Approximate values: calculated results with some random noise added.

Result for the (La_Al–Mg_Al) defect complex in sapphire (alumina) (remark: the host may rearrange around La_Al–Mg_Al(+1)), approximate HSE06 level, transition level below conduction band (+1/0): about 7.4 eV.
The table lists the approximate HSE06 transition level below conduction band (+1/0) for the (Si_Al–V_N) defect complex in wurtzite aluminum nitride (P6_3mc, #186) as about 2.0 eV.
The approximate HSE06 prediction for the transition level below conduction band (+1/0) of a Mg_Al center in alpha-alumina (R-3c, #167) is about 7.67 eV.
Going by approximate PBE0, the transition level below conduction band (0/-2) for the (Ga_In–O_i) defect complex in bixbyite indium oxide (Ia-3, #206) (remark: Ga_In–O_i(-2) is lower with its parts further apart; at or just beyond a band edge in HSE06) should be -0.42 eV.
